However they are worded, all statements below give machine-learned estimates of the named method's results, not calculations or measurements. Some random noise has been added.

According to ML-predicted DFT-r2SCAN, the bulk-to-interface transfer energy (dopant energy at the best interface site minus that in the semiconductor) for Mg on a host lattice site located at the Ge (110)/IrGe boundary (remark: an idealized interface) equals about -2.0 eV.
The table lists the ML-predicted DFT-HSE06 complex binding energy (energy cost of separating the pair) for neutral defects for the iron–vacancy complex (FeCu–VO) in cuprous oxide (Pn-3m) as about 0.6 eV.
Density functional theory with ML-predicted r²SCAN+rVV10 puts the impurity-modified work of separation for an interface holding a sheet density of 5.0e14 N atoms per cm² between TiN (001) and C-ended W2C (110) (remark: this method has passed no lab check, and failed one on pairs that react) at about 1.5 J/m².
We report the ML-predicted DFT-r2SCAN film-substrate work of separation (including relaxation, with the impurity remaining on the surface where it is more stable) for the Rh (111)-on-MgO (110) interface carrying an amount of F equivalent to 0.30 ML (remark: not checked against measurements) as 1.5 J/m².
Within ML-predicted DFT-HSE06, the binding energy of the complex for neutral pair from neutral constituents (energy cost of separating the pair) for a silicon vacancy neighboring yttrium at the germanium position (VSi–YGe) in zinc-blende Si₀.₅Ge₀.₅ (F4̄3m, an ordered alloy) comes to 3.03 eV.
[ML-predicted r²SCAN+rVV10] The work of separation (relaxed, with the impurity staying on whichever surface gives the lower energy) for In (101) on C54-structured TiSi2 (010) with O at 0.44 monolayer coverage where the two meet (remark: this method has passed no lab check, and failed one on pairs that react) is about 1.2 J/m².
We consider the Mo (110)/N-ended Ta2N (11-21) stack with 0.56 ML of S between the layers (remark: this method has passed no lab check, and failed one on pairs that react), for which the ML-predicted r²SCAN+rVV10 work of adhesion (energy per area to part the interface into relaxed surfaces, leaving the impurity where the energy is lower) is 0.8 J/m².
In this work, the segregation energy (minimum dopant energy over interface sites minus its energy within the semiconductor) for an interstitial Sc atom at the interface of Si (100) with an overlayer of a-Si0.9Ge0.1O2 (remark: an idealized interface; a learned potential made the glass) at the ML-predicted DFT-r2SCAN level is -2.8 eV.
With the ML-predicted DFT-HSE06 functional, the binding energy (positive if they attract) (between neutral defects) for a complex of Ni on the Al site and Zr on the Al site in θ-Al₂O₃ (C2/m) works out to 1.06 eV.
[ML-predicted r²SCAN+rVV10] The relaxed adhesion energy (work per area to split the interface, minimized over which surface keeps the impurity) for the NiAl (110)/CoSi2 (111) stack with S at a coverage of 0.56 ML between the layers (remark: this method has passed no lab check, and failed one on pairs that react) is 0.9 J/m².
We consider substitutional S on the Ge site located at the Ge (110)/Ir2Si (Co2Si type) boundary (remark: an idealized interface), for which the ML-predicted DFT-r2SCAN segregation energy (best interface site versus semiconductor bulk, negative values favour pile-up) is -2.3 eV.
Method: ML-predicted DFT-r2SCAN; property: dopant segregation energy (positive if the dopant prefers the semiconductor interior to every interface site); structure: an interstitial H atom at the boundary between SiGe (110) and a film of Re (remark: an idealized interface); value: -1.05 eV.
